Task: estimate the ML-r²SCAN+U result for Ni3Ga3InZnF20 (P-1, triclinic).
Answer: magnetization 0.009 T

Q: What does ML-r2SCAN give for PMo2O6 (P42/mnm, tetragonal)?
A: The magnetization is 0.004 T.